Predictions of a model fitted to DFT for real and hypothetical materials (not first-principles results).

Formula; Space group; System; Method; Remark; Result
In0.3125Al0.6875N/Hg0.375Zn0.625O on ZnO(0001); -; -; ML-HSE06 with spin–orbit coupling; this method failed a lab check; conduction band lineup (Hg0.375Zn0.625O measured from In0.3125Al0.6875N) -0.93 eV
S-Sb-Ge-Sn glass (24 at.% Sb, 19 at.% Ge and 7 at.% Sn, balance S); -; -; ML-r2SCAN meta-GGA; a learned potential made the glass; static dielectric constant ε_0 21.5
MoReP2; Pmc21; (010) surface; ML-r2SCAN meta-GGA; -; Cl adsorption energy (r2SCAN) -1.37 eV
Hf1 Sn2 Te6; Cmm2, No. 35; -; an ML model of an optimally tuned hybrid with spin-orbit coupling; -; estimated E_g 0.59 eV
amorphous Ge17Ga12S71; -; -; an ML model of a learned potential; -; density (d) 2.57 g cm⁻³
poitevinite (CuSO4·H2O); -; at T = 300 K; ML-r2SCAN+U; -; phonon thermal conductivity of the isotopically pure crystal 2.43 W/(m K)
Na9Li3Cu8Ni2F38; P21/c; -; ML-r2SCAN meta-GGA; -; clamped-ion dielectric permittivity ε(∞) 3.55
ordered Ga0.5Al0.5Te; C2/c, No. 15; interstitial Al, growth conditions giving the lowest defect formation energy; ML-r2SCAN+rVV10 with HSE06 band edges; further charges may be stable; formation energy for E_F in the middle of the band gap 1.80 eV
Ag1 Ba12 Ir2 Rh2; P-1, No. 2; -; ML-r2SCAN+rVV10; -; formation enthalpy -0.16 eV/atom
Ta-Y-Al-O glass (cation ratio Ta:Y:Al = 59:33:8); -; -; ML-r2SCAN+rVV10; a learned potential made the glass; E 103 GPa
HgI2 (001) [P42/nmc]/CdSnP2 (110) [I-42d] stack; -; -; ML-r2SCAN+rVV10 with HSE06 band edges; -; valence band lineup (HgI2 measured from CdSnP2) -0.89 eV
fcc Al; -; Zr in dilute solid solution; ML-r2SCAN meta-GGA; -; E_sol relative to the pure solute element -1.31 eV
Fm-3m PbSe(100) on I41md NbAs(001); -; -; ML-r2SCAN+rVV10; this method failed a lab check; W_sep 2.62 J m⁻²
Ti2OTe2 bilayer; -; -; ML-r2SCAN+rVV10; this method failed a lab check; work of separation W_sep 0.330 J m⁻²
Ca1 Mo2 O4; Pnma, No. 62; -; ML-r2SCAN+U, without spin-orbit coupling, averaged at 300 K, over all directions; -; average hole effective mass 7.2 m_e
Re8Al7Si9; P4mm; -; ML-r2SCAN meta-GGA; -; ω_p 2.27 eV
amorphous Co80Nb16Si4 oxide; -; -; ML-r2SCAN with HSE06's shift; "a learned potential made the glass; this method failed a lab check"; estimated E_Tauc 3.86 eV
H31W16C21Br5O4; P-1, No. 2; -; ML-r2SCAN+rVV10; -; hole effective mass 5.5 m_e
Ni2Ta; P42/mnm; (100) surface; ML-r2SCAN meta-GGA; -; vacuum work function 4.71 eV
As1 Ba2 Sr1; R3m, No. 160; neutral Ba vacancy defect, barium chemical potential at its upper limit; ML-r2SCAN meta-GGA; -; E_f 1.58 eV
Mo (111)/monolayer WS2 contact; -; -; ML-r2SCAN+rVV10 with HSE06 band edges; this method failed a lab check; electron barrier height 0.67 eV
O6 Si1 Te2; P21/c, No. 14; Fe at the Si position, growth conditions giving the lowest defect formation energy; ML-r2SCAN with HSE06 band edges; further charges may be stable; formation energy for E_F in the middle of the band gap 0.38 eV
NiSi2 (110)/monolayer PdSe2 contact; -; -; ML-r2SCAN+rVV10; -; unrelaxed work of separation W_sep 1.46 J m⁻²
CuAlS2 (110) [I-42d]/Ba4Ta2O9 (0001) [P63/m] stack; -; -; ML-r2SCAN+rVV10 with HSE06 band edges; -; valence band lineup (CuAlS2 measured from Ba4Ta2O9) -0.06 eV
Mg3Nb6O11; P-3m1; S on O's site, in the growth that favours it most; ML-r2SCAN with HSE06 band edges; further charges may be stable; formation energy for E_F in the middle of the band gap 1.07 eV
Ge-Y-O glass (cation ratio Ge:Y = 95:5); -; -; ML-r2SCAN meta-GGA; a learned potential made the glass; energy of formation -2.16 eV/atom
Sc4Mo2C3O3; P-3m1; -; ML-r2SCAN meta-GGA; -; elastic shear modulus 138 GPa
Ba2Ni2ClF7; P21/m; -; ML-r2SCAN+U; -; estimated E_g 4.62 eV
blossite (Cu2V2O7); -; -; ML-r2SCAN meta-GGA; without LO-TO splitting; top zone-centre optical mode 974 cm⁻¹
Ga5 Ir6 Mg3 Sn2; P4/mmm, No. 123; -; ML-r2SCAN meta-GGA; -; estimated E_g 0.00 eV
Ni4 Sc2 Zr3(100) surface; Pnma, No. 62; -; ML-r2SCAN meta-GGA; -; E_surf 1.75 J m⁻²
ZrSi2/GaN (10-10) interface; -; -; ML-r2SCAN with HSE06 band edges; this method failed a lab check; electron barrier height 0.74 eV